Estimated by a model fitted to DFT

formula; case; theory; remark; (0/2−) thermodynamic transition level below the conduction band edge [eV]
ferroelectric orthorhombic HfO2; lutetium-for-hafnium substitution complexed with a fluorine-for-oxygen substitution; ML-DFT-HSE06; shallow levels aren't counted; 0.46